Estimates, from a fitted model

# ML-estimated band gap [eV]; ML-estimated high-frequency dielectric constant; ML-estimated Debye temperature θ_D [K]
Al0.63Ga0.37P | 2.4, 8.0, 480
Ca2.88Zn0.12N2 (calcium zinc nitride) | 1.7, 5.2, 460
In1.6Cu0.1Se2.9 | 1.4, 7.2, 180
CoIn2PbS5 (cobalt indium lead sulfide) | 1.3, 7.8, 230
Ca3H2O19V6 | 2.9, 3.88, 410
Ni0.7Zn0.3O (nickel zinc oxide) | 3.5, 4.74, 550
Cr0.6Yb0.4I3 | 1.3, 5.8, 120
K6PdMo6O22 (potassium palladium molybdenum oxide) | 2.4, 3.10, 260
KLaSnS4 | 2.7, 4.95, 200
Si0.95Sn0.05O2 | 7.4, 2.36, 560
orthorhombic Tb0.1Gd1.9TiO5 (terbium gadolinium titanium oxide) (Cmc2_1) | 4.2, 4.25, 430
Ba1.98Sr0.02ScTaO6 | 4.4, 4.41, 490
La2NiVS6 (lanthanum nickel vanadium sulfide) | 0.30, 11.2, 300
Pb3AsO4F3 | 4.0, 3.74, 200
Mg1.02Ga0.98O3 (magnesium gallium oxide) | 5.4, 3.28, 670
monoclinic ClN3Ti2 (Cc) | 1.5, 7.6, 480